Machine-learning estimates for materials that may not exist (not simulated directly).

a-Zr₀.₆₁La₀.₃₉O₁.₈ was studied in ML-r²SCAN (remark: a learned potential made the glass), where its static dielectric constant equals 24.6.
amorphous Ti53Al47 oxide was studied in ML-r²SCAN (remark: a learned potential made the glass), where its static dielectric constant equals 18.2.
amorphous boron yttrium aluminum silicon oxynitride (B₀.₃₇Y₀.₂₆Al₀.₂₂Si₀.₁₅O₀.₅₈₅N₀.₆₆) was studied in ML-r²SCAN (remark: a learned potential made the glass), where its static dielectric constant equals 10.9.
Within ML-r²SCAN, a-Si₀.₆₂In₀.₂₂Ga₀.₁₆O₁.₈₁ (remark: a learned potential made the glass) is found to have a static dielectric constant of 6.71.